A fitted model's guesses for possibly hypothetical materials (not simulated directly)

InGaAl2S4 [I422] by ML-r²SCAN shifted to the HSE06 gap → RI at 589 nm (polarization ⊥ c) 2.9
Ag2TaSbO6 [No. 123] by ML-DFT (r2SCAN) → energy of cohesion 4.9 eV/atom